Calculated results with some random noise added

o-HfO2 in Pca21, complex of an Y atom occupying a Hf site and a vacant O site by approximate HSE06 -> transition level for +1/0 relative to the VBM 4.14 eV